Provenance: each value below was estimated by a machine-learned model emulating the named method, and none was calculated or measured. Some random noise has been added.

For the pair binding energy of one Zn atom in an interstitial position and C at an interstitial site side by side in bixbyite Sc2O3 (remark: all defects neutral), surrogate HSE06 yields about 3.9 eV.
The pair binding energy (energy of the isolated neutral defects minus that of the neutral pair) that surrogate HSE06 assigns to the nearest-neighbour configuration of interstitial B and interstitial Na in Si3N4 is about 1.6 eV.
Modelling the Al-on-Si substitution and Al at an interstitial site on neighbouring sites in Si (Fd-3m) with surrogate HSE06, one finds that the defect-pair binding energy (all species neutral, positive for attraction) is 1.7 eV.
For one Hf atom in an interstitial position at the interface that SiGe(001) forms with amorphous Dy2O3 (remark: an idealized interface; a learned potential made the glass), the surrogate r2SCAN interfacial dopant segregation energy is about -6.7 eV.
Next is an extra Mo atom between lattice sites placed at the LaSi2 (ThSi2 type)-on-SiGe(001) interface (remark: an idealized interface), where surrogate r2SCAN puts the segregation energy (final minus initial energy as the dopant leaves the semiconductor interior for the best interface site) at about -1.17 eV.
Modelling the interface between Al(001) and cubic perovskite-type SrVO3(110) containing Si at a dose of 5.7e14 cm^-2 (remark: this method has passed no lab check, and failed one on pairs that react) with surrogate r2SCAN+rVV10, one finds that the interfacial work of separation (both surfaces relaxed, impurity retained by the one that binds it more strongly) is 1.3 J/m2.
The neutral-state binding energy for a complex of Co occupying one Si site and interstitial Hf at nearest-neighbour separation in 4H-SiC, according to surrogate HSE06, is about 6.9 eV.
For interstitial Cl and one Ti atom in an interstitial position in adjacent positions in the Ge lattice, the pair stabilization energy (energy saved by combining two neutral defects into a neutral complex) at the surrogate HSE06 level of theory is 0.6 eV.
The segregation energy (best interface site versus semiconductor bulk, negative values favour pile-up) for the Co_i defect at the interface between amorphous TiZrO4 and Ge(001) (remark: an idealized interface; a learned potential made the glass), according to surrogate r2SCAN, is -0.7 eV.
The value we adopt for the surrogate r2SCAN segregation energy (dopant energy at the best interface site minus that inside the semiconductor) of one Fe atom in an interstitial position at the interface of Si3Ge(001) with an overlayer of amorphous Sc2O3 (remark: an idealized interface; a learned potential made the glass) is -0.5 eV.
The short answer is that the surrogate r2SCAN+rVV10 interfacial work of separation for the interface between TiN(001) and rock salt-type HfC(001) containing a sheet density of 1.2e15 Cr atoms per cm² (remark: this method has passed no lab check, and failed one on pairs that react) is 3.1 J/m².
For B-ended TaB2(0001) (aluminium diboride structure) covered first with an amount of B equivalent to 1/3 ML and then with Be(0001) (remark: this method has passed no lab check, and failed one on pairs that react), the surrogate r2SCAN+rVV10 relaxed film-substrate work of separation is 2.2 J/m².
Note that the surrogate r2SCAN+rVV10 relaxed adhesion energy (work per area to split the interface, minimized over which surface keeps the impurity) for Ca(111)/TiN(110) (rock salt structure) with 1.3e15 atoms/cm² of C between film and substrate (remark: this method has passed no lab check, and failed one on pairs that react) is 1.77 J/m².
The surrogate HSE06 number for the complex binding energy (sum of the two neutral formation energies minus that of the neutral pair) of S occupying one O site and substitutional C on the O site on neighbouring sites in bixbyite Y2O3 is 2.0 eV.
At the surrogate HSE06 level, the pair dissociation energy (energy needed to split the neutral pair into isolated neutral defects) for F at a site normally held by O with Na on the Sn sublattice as its nearest neighbour in litharge-type SnO is 1.2 eV.
Here the dopant segregation energy (best interface site relative to the semiconductor interior, negative if the interface is preferred) for the Fe_i defect where Zr5Ge3 (Mn5Si3 type) meets Ge(110) (remark: an idealized interface) is given by surrogate r2SCAN as -3.3 eV.
In the surrogate r2SCAN description of the Sc3Si5/Ge(001) interface with the Be-on-Ge substitution (remark: an idealized interface), the interfacial segregation energy is about -1.15 eV.
Checked the surrogate HSE06 complex binding energy (sum of the two neutral formation energies minus that of the neutral pair) for the 1NN complex of one Ru atom in an interstitial position with a single Ag atom replacing Ge in Ge (Fd-3m) and got 1.8 eV.
